Estimates for ideal, clean interfaces

| Compound | Functional | Remark | Work of separation [J/m²] |
|---|---|---|---|
| cubic ScB<sub>12</sub>(110) deposited on hexagonal Ti<sub>3</sub>SiC<sub>2</sub>(0001) | ML-predicted r2SCAN+rVV10 | - | 5.5 |
| cubic LiF(100) deposited on cubic CaSe(100) | ML-predicted r2SCAN+rVV10 | - | 0.4 |
| Pm-3m Ca3PN(100) on P63/mmc BaNiO3(11-20) | ML-predicted r2SCAN+rVV10 | - | 1.8 |
| Pm-3n V3Si(100) on Imm2 SrSi6N8(100) | ML-predicted r2SCAN+rVV10 | this method failed a lab check: work of separation | 3.2 |
| orthorhombic Ga(001) deposited on rhombohedral KSmS<sub>2</sub>(10-11) | ML-predicted r2SCAN+rVV10 | this method failed a lab check: work of separation | 0.5 |
| cubic ScSb(100) deposited on cubic NdMg<sub>2</sub>(110) | ML-predicted r2SCAN+rVV10 | - | 1.5 |
| P63/mmc MoTe2(0001) on R-3m RbLuS2(10-11) | ML-predicted r2SCAN+rVV10 | - | 0.2 |
| orthorhombic NiB(010) deposited on hexagonal ZrTe(10-10) | ML-predicted r2SCAN+rVV10 | - | 0.8 |
| SnO<sub>2</sub>(110) covered by Pb(001) | ML-predicted r2SCAN+rVV10 | this method failed a lab check: a work of adhesion's change between two substrates | 1 |
| cubic AuZn(100) deposited on orthorhombic CuSbS<sub>2</sub>(001) | ML-predicted r2SCAN+rVV10 | this method failed a lab check: work of separation | 1.2 |
| P21/m Pt6Si5(001) on P-3m1 TiSe2(0001) | ML-predicted r2SCAN+rVV10 | - | 1.4 |
| cubic Ni(100) deposited on orthorhombic TiB(001) | ML-predicted r2SCAN+rVV10 | - | 4.3 |
| hexagonal Co(0001) deposited on tetragonal CrO<sub>2</sub>(100) | ML-predicted r2SCAN+rVV10 | - | 2 |
| hexagonal Hf<sub>5</sub>Al<sub>3</sub>N(10-10) deposited on cubic InSb(110) | ML-predicted r2SCAN+rVV10 | this method failed a lab check: work of separation | 1.8 |
| cubic LaH<sub>2</sub>(111) deposited on cubic ThRh<sub>3</sub>(100) | ML-predicted r2SCAN+rVV10 | - | 3.5 |
| tetragonal YSi<sub>2</sub>(103) deposited on orthorhombic ScGe<sub>2</sub>(001) | ML-predicted r2SCAN+rVV10 | - | 1.6 |
| cubic Nb<sub>3</sub>Ge(110) deposited on trigonal GeO<sub>2</sub>(10-11) | ML-predicted r2SCAN+rVV10 | this method failed a lab check: work of separation | 3.2 |
| orthorhombic V<sub>3</sub>B<sub>4</sub>(112) deposited on orthorhombic CaBr<sub>2</sub>(100) | ML-predicted r2SCAN+rVV10 | this method failed a lab check: work of separation | 0.7 |
| P-6m2 LiPd(10-10) on Pm-3m FeCo(110) | ML-predicted r2SCAN+rVV10 | - | 3.8 |
| tetragonal Pd<sub>4</sub>Se(100) deposited on cubic MgPd(111) | ML-predicted r2SCAN+rVV10 | - | 3.4 |
| cubic CoS<sub>2</sub>(100) deposited on tetragonal Pt<sub>2</sub>Si(112) | ML-predicted r2SCAN+rVV10 | - | 1.4 |
| tetragonal Hf<sub>3</sub>Ge<sub>2</sub>(100) deposited on cubic MgTe<sub>2</sub>(100) | ML-predicted r2SCAN+rVV10 | this method failed a lab check: work of separation | 2 |
| hexagonal Nb<sub>4</sub>AlC<sub>3</sub>(0001) deposited on cubic Xe(111) | ML-predicted r2SCAN+rVV10 | this method failed a lab check: work of separation | 0.3 |
| trigonal TiTe<sub>2</sub>(0001) deposited on tetragonal CuGaSe<sub>2</sub>(110) | ML-predicted r2SCAN+rVV10 | this method failed a lab check: work of separation | 0.2 |
| hexagonal InN(11-20) deposited on hexagonal WS<sub>2</sub>(0001) | ML-predicted r2SCAN+rVV10 | - | 0.4 |
| P4/mbm RbAlF4(001) on R-3m BaGeF6(10-10) | ML-predicted r2SCAN+rVV10 | - | 0.1 |
| cubic VN(100) deposited on tetragonal BPO<sub>4</sub>(100) | ML-predicted r2SCAN+rVV10 | this method failed a lab check: work of separation | 0.5 |
| hexagonal NaO(10-10) deposited on cubic Mg<sub>2</sub>Si(110) | ML-predicted r2SCAN+rVV10 | - | 1.4 |
| hexagonal YSi<sub>2</sub>(10-10) deposited on cubic Al(100) | ML-predicted r2SCAN+rVV10 | - | 2.1 |
| rhombohedral YOF(0001) deposited on orthorhombic Cu<sub>2</sub>CdGeS<sub>4</sub>(010) | ML-predicted r2SCAN+rVV10 | - | 0.4 |
| tetragonal NbP(101) deposited on orthorhombic ZrPtGe(101) | ML-predicted r2SCAN+rVV10 | - | 3.2 |
| P63/mmc Pt2Si3(0001) on Fm-3m CaO(100) | ML-predicted r2SCAN+rVV10 | this method failed a lab check: work of separation | 1.5 |